Predictions of a model fitted to DFT for known or invented materials.

Formula, Space group, Method, Effective mass of a hole (m*_h) [m₀]
C12H12DyNaO12, C222_1, ML-r2SCAN+rVV10, 3
SrTcF6, R-3m, ML-r²SCAN, 12
Sr3PtS4, P4/mmm, ML-r2SCAN+rVV10, 1.1
Sr6Fe7Si3O21, P-1, ML-r2SCAN+U, 16
PuB2O6, C2, ML-r2SCAN+rVV10, 5
C7H6N2O3, P2_1/c, ML-r2SCAN+rVV10, 7
Ra4SnAs4, I4/mmm, ML-r2SCAN+rVV10, 0.7
Ba7Sr8HgAs4P4O4, Pmm2, ML-r²SCAN, 0.4
Si7H11CsO9S, P-1, ML-r2SCAN+rVV10, 11
C4H5N2SCl, Cmcm, ML-r2SCAN+rVV10, 2.8
AgSbH6, R-3, ML-r²SCAN, 0.7
HgCu2(AsO4)2, Pnma, ML-r²SCAN, 6